Calculated results with some random noise added

At the approximate DFT-HSE06 level, the Si–vacancy complex (Si<sub>C</sub>–V<sub>C</sub>) in 4H-CSi (remark: Si_C–v_C can rearrange into a lower defect) shows a transition level ε(+2/+1) measured from the VBM of 1.26 eV.